1. crystalline Ti3AuN4 on amorphous Al2O3 with 4.5 O/nm² between them: ML-r²SCAN (remark: a learned potential made the glass) unrelaxed interfacial separation energy per unit area 3.6 J/m²
2. crystalline Hf<sub>3</sub>YC<sub>4</sub> on top of a-HfO<sub>2</sub>: ML-r²SCAN (remark: a learned potential made the glass) unrelaxed interfacial separation energy per unit area 3.6 J/m²
3. Lu3Cd on amorphous ZrO2: ML-r²SCAN (remark: a learned potential made the glass) unrelaxed interfacial separation energy per unit area 4.5 J/m²
4. largely disordered Pb<sub>3</sub>Ta on top of a-HfO<sub>2</sub>: ML-r²SCAN (remark: a learned potential made the glass) unrelaxed interfacial separation energy per unit area 0.7 J/m²